Surrogate-model predictions

* film of face-centered cubic Ag(110) on orthorhombic BaBr2(101): ML-estimated r2SCAN+rVV10 (remark: this method failed a lab check: work of separation) work of separation (WoS) 0.46 J/m²
* film of rhombohedral IrF3(10-11) on ε-ZnO2H2(101): ML-estimated r2SCAN+rVV10 work of separation (WoS) 1.26 J/m²
* I4/mmm SrO2(001) on Fm-3m TmN(100): ML-estimated r2SCAN+rVV10 work of separation (WoS) 1.66 J/m²
* film of NiAs-type RhTe(10-10) on tetragonal SrHCl(001): ML-estimated r2SCAN+rVV10 (remark: this method failed a lab check: work of separation) work of separation (WoS) 0.18 J/m²
* Ce(001)/BaO-terminated BaSnO3(001): ML-estimated r2SCAN+rVV10 (remark: this method failed a lab check: a work of adhesion's change between two substrates) interfacial cleavage energy 1.2 J/m²
* Tl(0001) on Ti-ended CaTiO3(010) (orthorhombic perovskite structure): ML-estimated r2SCAN+rVV10 (remark: this method failed a lab check: a work of adhesion's change between two substrates) interfacial cleavage energy 0.58 J/m²
* P4/mbm Hf3Si2(111) on Pnma Ir2Si(100): ML-estimated r2SCAN+rVV10 work of separation (WoS) 5.13 J/m²
* I4/mmm Y2BiO2(001) on I4/mmm In(001): ML-estimated r2SCAN+rVV10 work of separation (WoS) 2.17 J/m²
* Fm-3m DyH2(110) on Pm-3m Sc3InN(110): ML-estimated r2SCAN+rVV10 work of separation (WoS) 1.66 J/m²
* P6/mmm YCo5(10-10) on Pnma PbBr2(001): ML-estimated r2SCAN+rVV10 (remark: this method failed a lab check: work of separation) work of separation (WoS) 1.18 J/m²
* film of rhombohedral YOF(0001) on orthorhombic Y3TaO7(110): ML-estimated r2SCAN+rVV10 work of separation (WoS) 1.64 J/m²
* film of orthorhombic Nb2B3(111) on fcc Au(111): ML-estimated r2SCAN+rVV10 work of separation (WoS) 2.68 J/m²
* film of orthorhombic Pd2B(010) on cubic Laves phase NdPt2(110): ML-estimated r2SCAN+rVV10 work of separation (WoS) 3.07 J/m²
* film of hexagonal Ru(0001) on trigonal HfTe2(0001): ML-estimated r2SCAN+rVV10 work of separation (WoS) 1.32 J/m²
* film of cubic InSb(100) on cubic BaSnO3(100): ML-estimated r2SCAN+rVV10 work of separation (WoS) 1.09 J/m²
* film of cubic TiIr3(110) on cubic Rb2O(110): ML-estimated r2SCAN+rVV10 (remark: this method failed a lab check: work of separation) work of separation (WoS) 1.88 J/m²
* film of cubic AlAs(110) on cubic Li2Te(110): ML-estimated r2SCAN+rVV10 work of separation (WoS) 0.35 J/m²
* film of fcc Rh(110) on orthorhombic Y4C5(010): ML-estimated r2SCAN+rVV10 work of separation (WoS) 4.71 J/m²
* Imma Zn2SnO4(001) [spinel (100)] on Fm-3m TbN(100): ML-estimated r2SCAN+rVV10 work of separation (WoS) 1.81 J/m²
* film of fcc Cu(111) on trirutile MgSb2O6(001): ML-estimated r2SCAN+rVV10 (remark: this method failed a lab check: work of separation) work of separation (WoS) 2.13 J/m²
* film of α-Ta(100) on monoclinic Y2GeO5(10-1): ML-estimated r2SCAN+rVV10 (remark: this method failed a lab check: work of separation) work of separation (WoS) 2.47 J/m²
* film of cubic YB6(111) on α-Al(111): ML-estimated r2SCAN+rVV10 work of separation (WoS) 1.75 J/m²
* film of orthorhombic Hf3AlN(021) on CrB-type NiB(010): ML-estimated r2SCAN+rVV10 work of separation (WoS) 4.14 J/m²
* F-43m AlAs(100) on R-3m RbLaS2(10-14): ML-estimated r2SCAN+rVV10 work of separation (WoS) 0.81 J/m²